Estimates for ideal, clean interfaces

According to surrogate r2SCAN+rVV10, CaP(10-10) [P-62m]/ThOS(001) [P4/nmm] has a work per unit area to separate the interface into two free surfaces of 0.88 J m⁻².
According to surrogate r2SCAN+rVV10, the Re(0001)/anti-CdI2-structured Ta₂C(0001) interface (remark: this method has passed no lab check, and failed one on pairs that react) has a reversible work per unit area to separate the interface into two free surfaces of 5.77 J m⁻².